{"formula": "TaHfGe4", "sg": "Amm2, no. 38", "xc": "ML-r²SCAN", "sunlight absorbed by an opaque piece [%]": 43}
{"formula": "Ba4Lu11Sn6W2O14", "sg": "R-3m, no. 166", "xc": "ML-r²SCAN", "vibrational free energy (298 K) [meV/atom]": -10}
{"formula": "non-crystalline Fe-Co-Mg-W (33 at.% Co, 14 at.% Mg and 12 at.% W, balance Fe)", "xc": "ML-r²SCAN", "remark": "a learned potential made the glass", "mean bond length [Å]": 2.65}
{"formula": "ScAlSi2", "sg": "C2/m, no. 12", "xc": "ML-r²SCAN", "cohesive energy [eV/atom]": 4.6}